compound  space group  method  electronic part of the relative permittivity (εel)
SrLa2O4  Pnma, No. 62  ML-r²SCAN+U and HSE06  3.89
La3AgSiS7  P6_3, No. 173  ML-HSE06  6.22
PbPt2Al4O11  P63mc  ML-HSE06  4.71
LiSn(NH2)3  P2_1/c, No. 14  ML-HSE06  3.12
PbSnTe2  R3m  ML-r²SCAN and r²SCAN+rVV10  20.2
Sr2BiInO5  P2_1/m, No. 11  ML-HSE06  4.24
InAlMoO6  Pbcn, No. 60  ML-HSE06  4.70
K3Ce2AcSe6  C2/m, No. 12  ML-HSE06  4.35